Machine-learning estimates, not calculations

| compound | symmetry | case | method | remark | result |
|---|---|---|---|---|---|
| α-Al₂O₃ | R-3c, rhombohedral | Mg dopant on an Al site paired with a Lu dopant on an Al site | estimated HSE06 | shallow levels aren't counted | transition level above valence band (0/-1) 1.04 eV |
| Ge | - | diffusion of the Fe_Ge-v_Ge complex, q = 0 | ML-estimated HSE06 | - | migration barrier 1.07 eV |
| 4H-SiC | P6₃mc, hexagonal | F in an interstitial position paired with a N dopant on a Si site | ML-HSE06 | shallow levels aren't counted | transition level above valence band (0/-1) 2.7 eV |
| 2H-WSe₂ | - | F dopant on a Se site paired with a Cl dopant on a Se site | ML-HSE06 | shallow levels aren't counted | transition level above valence band (+2/+1) 0.51 eV |
| monoclinic HfO₂ | P2₁/c, monoclinic | Zr dopant on a Hf site paired with a Si dopant on an O site | ML-HSE06 | shallow levels aren't counted | transition level below conduction band (0/-1) 2.38 eV |
| Si₂N₂O | Cmc2₁, orthorhombic | Zr dopant on a Si site paired with a Nb dopant on a Si site | ML-estimated HSE06 | - | binding energy (positive if they attract) (Nb_Si(-1) + Zr_Si(-2) → Nb_Si–Zr_Si(-3)) -0.47 eV |
| Si | - | Cr in an interstitial position paired with Cl in an interstitial position | ML-HSE06 | - | binding energy (positive if they attract) (Cl_i(+1) + Cr_i(+1) → Cl_i–Cr_i(+2)) 0.14 eV |
| MgO | Fm-3m | Al on Mg's site next to Sb on Mg's site | surrogate HSE06 | - | binding energy (positive if they attract) (between neutral defects) 1.75 eV |